# Values estimated by a neural network for materials that may not exist (not simulated directly)

| crystal | symmetry | theory | average interband ε₂ between 800 and 2500 nm |
|---|---|---|---|
| cubic intermetallic Lu4BePd12 | Im-3m | ML-DFT-r2SCAN | 19.3 |
| monoclinic intermetallic Au8InGa2 | C2/m | ML-DFT-r2SCAN | 54.1 |
| tetragonal intermetallic RhNbRuAl2 | I-4m2 | ML-DFT-r2SCAN | 27.8 |
| Pt2PdZn3Al4 | P-4m2 | ML-DFT-r2SCAN | 35.6 |
| tetragonal intermetallic ZrIrCu2 | I-4m2 | ML-DFT-r2SCAN | 14.9 |
| Sc2VCoSi2C | Cm | ML-DFT-r2SCAN | 29.7 |
| tetragonal intermetallic IrAgZn2 | P4/mmm | ML-DFT-r2SCAN | 20.7 |
| Ba3In2As4 | C2/m | ML-r²SCAN+rVV10 | 2.8 |